This document contains no calculations or measurements, only machine-learned estimates of what each named method would give. Some random noise has been added.

Going by estimated HSE06, the association energy for neutral pair from neutral constituents (energy released on pairing) for a missing gallium atom next to a calcium-for-gallium substitution in GaP should be about 1.1 eV.
We report the estimated HSE06 attachment energy (one extra neutral interstitial joining a neutral cluster, positive if bound) for the vacancy-centred S3V cluster in diamond-cubic Ge (Fd-3m) with an interstitial sulfur atom attached as 1.8 eV.
As for the Mn-Se pair (Mn$_{Ge}$–Se$_{Ge}$) in zinc-blende Si$_{0.5}$Ge$_{0.5}$ (long-range-ordered alloy), the E$_{bind}$ (isolated defects minus complex) for neutral defects with estimated HSE06 comes out at 1.91 eV.
The estimated r²SCAN functional places the interface segregation energy for the beryllium-on-Ge substitution at the Ge(110) face beneath a layer of Be (hcp) (remark: an idealized interface) at -1.0 eV.
In the estimated HSE06 description of an Ag–As defect pair (Ag(i)–As(Si)) in Si, the association energy for neutral pair from neutral constituents (isolated defects minus complex) is 0.3 eV.
Modelling the magnesium-on-Si substitution at an interface site in the a-AlO1.29N0.14/Si(001) stack (remark: an idealized interface; a learned potential made the glass) with estimated r²SCAN, one finds that the energy of segregation (dopant at the optimal interface site minus dopant in the semiconductor) is -1.8 eV.
Going by estimated HSE06, the binding energy (energy cost of separating the pair) for neutral pair from neutral constituents for a phosphorus–fluorine defect pair (P_Si–F_O) in sinoite (Si2N2O) should be 1.24 eV.
For the complex binding energy for neutral pair from neutral constituents (isolated defects minus complex) for Fe on Si's site next to interstitial Pd in diamond cubic Si (Fd-3m), the estimated HSE06 value is 1.64 eV.
[estimated r²SCAN] The interfacial work of separation (both surfaces relaxed, impurity retained by the one that binds it more strongly) for Nb(110) on TiO2-terminated cubic perovskite-structured BaTiO3(001) with an amount of nitrogen equivalent to 0.58 ML where the two meet (remark: not checked against measurements) is 2.0 J/m².
The predicted binding energy (positive if they attract) (between neutral defects) for H on Ge's site next to interstitial Mn in diamond-cubic Ge (Fd-3m), using estimated HSE06, is 3.1 eV.
Result for Pt in an interstitial position neighboring Pt in an interstitial position in zinc-blende Si0.5Ge0.5 (an ordered alloy), estimated HSE06 level, Eb (energy cost of separating the pair) for neutral pair from neutral constituents: 1.1 eV.
With exchange and correlation described by estimated HSE06, the pair binding energy for neutral pair from neutral constituents (positive means attraction) for a nearest-neighbor Mo_i–Na_i pair in rhombohedral lanthanum aluminate (R-3c, no. 167) is 1.3 eV.
Modelling an extra aluminum atom between lattice sites sitting between the ScRu film and the Si(111) surface (remark: an idealized interface) with estimated r²SCAN, one finds that the segregation energy (final minus initial energy as the dopant leaves the semiconductor interior for the best interface site) is about -2.3 eV.
This section concerns beryllium on a host lattice site at the alpha-FeSi2 (tetragonal)/Si(001) interface (remark: an idealized interface), whose segregation energy (energy change on moving the dopant from inside the semiconductor to its most stable interface site) in estimated r²SCAN is about -2.23 eV.
In the estimated HSE06 description of Au in an interstitial position paired with W in an interstitial position in InGaZnO₄ (P2/m, no. 10, alloy in an ordered configuration), the pairing energy for neutral defects (positive = bound) is 0.7 eV.
Property: total binding energy; system: a vacancy decorated with two B and two Si on adjacent substitutional sites in α-germanium (remark: all defects neutral); estimated HSE06 value: -0.1 eV.
